Machine-learning estimates, not calculations

baddeleyite-type hafnium oxide, Mn–F complex (Mn$_{\mathrm{Hf}}$–F$_{\mathrm{O}}$) / ML-predicted hybrid DFT (HSE06) / pairing energy (positive if bound) for F$_{\mathrm{O}}$ (q = +1) + Mn$_{\mathrm{Hf}}$ (q = -3) ⇌ (F$_{\mathrm{O}}$-Mn$_{\mathrm{Hf}}$) (q = -2): 1.27 eV
beta-gallium oxide, Li–Cd complex (Li$_{\mathrm{i}}$–Cd$_{\mathrm{Ga}}$) / surrogate hybrid DFT (HSE06) / pairing energy (positive if bound) for neutral defects: 3.89 eV
baddeleyite (zirconia), Be–In complex (Be$_{\mathrm{i}}$–In$_{\mathrm{Zr}}$) / ML-predicted hybrid DFT (HSE06) / pairing energy (positive if bound) for In$_{\mathrm{Zr}}$ (q = -1) + Be$_{\mathrm{i}}$ (q = 0) ⇌ (In$_{\mathrm{Zr}}$-Be$_{\mathrm{i}}$) (q = -1): 0.26 eV
3C-silicon carbide (No. 216), As–Al complex (As$_{\mathrm{C}}$–Al$_{\mathrm{Si}}$) / ML-estimated hybrid DFT (HSE06) / pairing energy (positive if bound) for neutral defects: 2.55 eV